Rough figures, taken from calculations and perturbed at random

compound	symmetry	case	theory	remark	result
corundum (Al2O3)	-	Si on Al's site next to Zr on Al's site	approximate HSE06	some electrons of Si_Al–Zr_Al(-3) may be the host's own	thermodynamic -2/-3 level above the valence band 7.96 eV
BAs	F-43m	Hf migration by the interstitial mechanism, zinc-blende, charge +2	approximate r2SCAN	-	rate-limiting migration barrier (in all three dimensions) 2.84 eV
diamond cubic Si	Fd-3m	nearest-neighbour configuration of As substituting for Si and an interstitial Si atom	approximate HSE06	-	E(+3/+1) − E_VBM 0.29 eV
β-Si3N4	-	Al replacing a Si atom next to Mg substituting for Si	approximate HSE06	-	E(-2/-3) − E_VBM 2.29 eV
wurtzite AlN	-	Be on Al's site next to S on N's site	approximate HSE06	at or just beyond a band edge in HSE06	0/-1 thermodynamic level (from VBM) 5.68 eV
zinc-blende GaSb	-	complex of Si substituting for Sb and a H atom at an interstitial site	approximate HSE06	-	binding energy (Fermi level at the valence band's top) 0.54 eV
NiSi2	Fm-3m	Ta_Ni bound to a nearest-neighbour Ni vacancy, fluorite-type	approximate r2SCAN	In r2SCAN the search met a form with two or more host atoms on other elements' sites, 1.7 eV under the path's top	hopping barrier for long-range diffusion (in all three dimensions) 2.41 eV
bulk 2H-MoS2	-	As interstitial with charge +1, unpaired electrons: 2	approximate r2SCAN	r2SCAN's barrier changed by -0.21 eV from the smaller supercell to the larger, so it may not be converged in the cell's size; If the spin changes on the way, to 0 unpaired electrons, the barrier in r2SCAN could be as low as 0.26 eV; If the spin changes on the way, to 0 unpaired electrons, the barrier in HSE06 could be as low as 0.18 eV	hopping barrier for long-range diffusion (within the (0 0 1) plane) 0.8 eV
HfZrO4	Pc	Sc_Hf substitution paired with an Y_Hf substitution, an ordered alloy	approximate HSE06	-	binding energy of the pair in charge state -2 -0.28 eV
GaN	P63mc	Zr migration by the vacancy mechanism, wurtzite, on Ga's site, paired with a vacancy of Ga, charge -2	approximate HSE06	-	migration energy (in all three dimensions) 3.03 eV
HfO2	P21/c	+2 state of Co atom at an interstitial site, monoclinic, unpaired electrons: 1	approximate r2SCAN	If the spin changes on the way, to 3 unpaired electrons, the barrier in r2SCAN could be as low as 3.10 eV; If the spin changes on the way, to 3 unpaired electrons, the barrier in HSE06 could be as low as 2.89 eV	migration barrier (along [1 0 1]) 3.09 eV
cubic Y2O3	-	O monovacancy in the first coordination shell of the N_O substitutional defect	approximate HSE06	-	ε(0/-1) above the valence band maximum 5.03 eV
anatase TiO2	-	Ti-site Al with an adjacent Ti vacancy in charge state -5	approximate r2SCAN	The guest and the vacancy have formal charges of one sign, so they may repel, and be kept together only by the definition	migration enthalpy (within the (1 0 -1) plane) 2.67 eV
hafnon, HfSiO4	-	F_O-V_Si pair	approximate HSE06	F_O–v_Si(+1) can rearrange into a lower defect; the host may rearrange around F_O–v_Si(+1); the host may rearrange around F_O–v_Si(0); F_O–v_Si can rearrange into a lower defect	transition level above valence band (+1/0) 2.23 eV
zinc-blende GaP	-	first-neighbour pair formed by the Cd_Ga substitutional defect and interstitial H	approximate HSE06	-	charge-neutral pair binding energy 2.98 eV
m-ZrO2	-	Si_Zr-F_i complex	approximate HSE06	Si_Zr–F_i(+1) can rearrange into a lower defect; Si_Zr–F_i can rearrange into a lower defect; the host may rearrange around Si_Zr–F_i(+1); the host may rearrange around F_i(0); F_i can rearrange into a lower defect	complex binding energy, Si_Zr(+1) + F_i(0) → Si_Zr–F_i(+1) 0.28 eV